Compound; Symmetry; Case; Functional; Isotopically pure lattice thermal conductivity [W/(m K)]
AgInMo3O8; P3m1; at 300 K; ML-r2SCAN+U; 6